Surrogate-model predictions

* cubic ZnTe (F-43m, no. 216), vacant Te site neighboring the vanadium interstitial: estimated hybrid DFT (HSE06) E_bind for neutral defects (positive if bound) 0.97 eV
* alpha-Al2O3 (R-3c), Li at an Al site paired with a C interstitial: ML-predicted HSE06 binding energy (Fermi level at the conduction band's bottom) -1.12 eV
* BN (F-43m), N_i defect and the B monovacancy on neighbouring sites: ML-HSE06 neutral-state association energy 4.99 eV
* wurtzite AlN, Sc at a site normally held by Al as a nearest neighbour of substitutional Mg on the Al site: surrogate HSE06 pair binding energy (Mg_Al(0) + Sc_Al(0) → Mg_Al–Sc_Al(0)) 0.04 eV
* α-quartz GeO2 (P3121), C_O-Ta_Ge complex: ML-predicted HSE06 complex binding energy with E_F at the host's own trapped hole's level -0.95 eV
* bulk 2H-MoS2, complex of the Ca-on-Mo substitution and one H atom in an interstitial position at nearest-neighbour separation: surrogate HSE06 binding energy (positive if they attract) (Ca_Mo(-2) + H_i(+1) → Ca_Mo–H_i(-1)) 1.4 eV
* zinc-blende GaAs, pair made of substitutional Zr on the Ga site and vanadium in an interstitial position: ML-predicted HSE06 pair binding energy (> 0 is attractive) for neutral defects 0.43 eV
* monoclinic ZrO2 (P21/c), Ca on Zr's site next to interstitial Cl: ML-HSE06 charge-conserving binding energy for Ca_Zr(-2) + Cl_i(-1) → Ca_Zr–Cl_i(-3) 0.25 eV
* alpha-quartz SiO2 (P3221), 1NN complex of the Te-on-O substitution with the C-on-O substitution: ML-estimated HSE06 defect-pair binding energy for C_O(0) + Te_O(+1) → C_O–Te_O(+1) 2.78 eV
* cubic Y2O3 (Ia-3), first-neighbour pair formed by substitutional N on the O site and the C-on-O substitution: ML-predicted HSE06 binding energy of the 0 complex 1.82 eV
* beta-Ga2O3 (C2/m), La_Ga-Li_Ga pair: ML-estimated HSE06 binding energy (positive if they attract) (La_Ga(0) + Li_Ga(+1) → La_Ga–Li_Ga(+1)) 1.21 eV
* A-La2O3, Al_La substitutional defect with the Cr_i defect as its nearest neighbour: ML-HSE06 pair binding energy at total charge +6 1.43 eV
* 3C-SiC, Ga on the Si sublattice and substitutional In on the Si site on neighbouring sites: ML-predicted HSE06 binding energy with pair and constituents neutral 0.29 eV
* alpha-SnO (P4/nmm), As_Sn-In_Sn pair: ML-predicted HSE06 binding energy of the 0 complex 0.3 eV
* anatase TiO2 (I41/amd), N on O's site next to interstitial N: ML-estimated HSE06 binding energy for E_F pinned at mid-gap 0.47 eV
* ferroelectric orthorhombic HfO2, 1NN complex of a single Cu interstitial with an interstitial O atom: estimated HSE06 binding energy for Cu_i(+2) + O_i(0) → Cu_i–O_i(+2) 0.21 eV
* rock-salt MgO, Sb atom occupying a Mg site beside Na replacing a Mg atom: ML-predicted HSE06 neutral-state association energy 5.69 eV
* diamond, Sn_C-Cu_i complex: estimated HSE06 binding energy evaluated at the valence band's top 0.01 eV
* Hf0.5Zr0.5O2 in hafnia's polar orthorhombic form, with Hf and Zr in alternate (001) planes, interstitial Mn with the W_Hf substitutional defect as its nearest neighbour: ML-estimated HSE06 energy gain upon W_Hf(+2) + Mn_i(+1) → W_Hf–Mn_i(+3) 0.5 eV
* InGaZnO4 (P2/m), nearest-neighbor pair of a Br_O substitution and Ag in place of one In atom, an ordered alloy: estimated HSE06 binding energy for all-neutral constituents 3.36 eV
* bixbyite In2O3, complex of N occupying one O site and one Cl atom in an interstitial position at nearest-neighbour separation: surrogate HSE06 binding energy (positive if they attract) (between neutral defects) 1.64 eV
* wurtzite ZnO, B_Zn substitutional defect with a single Cu atom replacing Zn as its nearest neighbour: estimated HSE06 binding energy (Fermi level at the valence band's top) 0.03 eV
* silicon, Cd on Si's site next to a vacancy of Si: estimated HSE06 pair binding energy at total charge 0 2.9 eV
* wurtzite GaN, Ba on Ga's site next to C on N's site: surrogate HSE06 charge-conserving binding energy for Ba_Ga(+1) + C_N(+3) → Ba_Ga–C_N(+4) 3.05 eV